None of the values below was calculated or measured; each is a machine-learned estimate of what the named method would yield. Some random noise has been added.

Estimated r2SCAN | interstitial Pd at the interface that Si(001) forms with Rh (remark: an idealized interface) | interface segregation energy (referenced to the dopant inside the semiconductor, negative if the best interface site attracts it) | about -1.76 eV
Going by estimated r2SCAN, the segregation energy (negative when the best interface site is more stable than a site inside the semiconductor) for substitutional Se on the Si site at the Si(001) face beneath a layer of ScGe (remark: an idealized interface) should be -3.8 eV.
For the segregation energy (final minus initial energy as the dopant leaves the semiconductor interior for the best interface site) of the O_i defect sitting between the Yb film and the Si(111) surface (remark: an idealized interface), estimated r2SCAN yields -2.13 eV.
Question: For one Ag atom in an interstitial position sitting between the TiAl3 film and the Si(111) surface (remark: an idealized interface), what is the segregation energy (minimum dopant energy over interface sites minus its energy within the semiconductor) in estimated r2SCAN? Answer: -2.5 eV.
In this work, the dopant segregation energy (best interface site relative to the semiconductor interior, negative if the interface is preferred) for the YSn3/SiGe(001) interface with one Mo atom in an interstitial position (remark: an idealized interface) at the estimated r2SCAN level is -1.30 eV.
Entry for Be on a host lattice site at the W/Ge(001) interface (remark: an idealized interface): estimated r2SCAN best-site segregation energy (interface minus semiconductor interior) = -1.2 eV.
Applied to Cr at an interstitial site located at the SiGe(110)/Y3Si5 boundary (remark: an idealized interface), estimated r2SCAN gives the minimum segregation energy (interface minus semiconductor interior, at the most favourable site) as -1.6 eV.
For the segregation energy per dopant atom of Zn at a site normally held by Si placed at the amorphous Hf0.6Mg0.4O1.6-on-Si(001) interface (remark: an idealized interface; a learned potential made the glass), estimated r2SCAN yields -0.1 eV.
In the estimated r2SCAN description of substitutional Te on the Si site located at the Si(111)/NbNi3 boundary (remark: an idealized interface), the interface segregation energy is about -1.3 eV.
Using estimated r2SCAN, we find that the interfacial segregation energy (energy at the preferred interface site, taking the semiconductor interior as zero) for N on a host lattice site at the Si(001) face beneath a layer of ScPd2Ga (relaxed from COD 1523491) (remark: an idealized interface) is -2.5 eV.
For a single P atom replacing Si at the interface of HfRh on Si(001) (remark: an idealized interface), the estimated r2SCAN segregation energy (energy change on moving the dopant from inside the semiconductor to its most stable interface site) is -0.6 eV.
Turning to an interface between Cr3Si and SiGe(001) containing Pd at an interstitial site (remark: an idealized interface), the estimated r2SCAN interfacial dopant segregation energy amounts to -1.79 eV.
In estimated r2SCAN, the segregation energy (energy change on moving the dopant from inside the semiconductor to its most stable interface site) associated with As on a host lattice site at the interface that SiGe(110) forms with Sc (hcp) (remark: an idealized interface) is about -1.5 eV.
As for substitutional Se placed at the Mo (bcc)-on-Si(110) interface (remark: an idealized interface), the interface segregation energy with estimated r2SCAN comes out at -2.2 eV.
Method: estimated r2SCAN; property: solute segregation energy (energy with the dopant at its preferred interface site less that with it in the semiconductor); structure: an interface between Nb and SiGe(001) containing N at an interstitial site (remark: an idealized interface); value: about -1.9 eV.
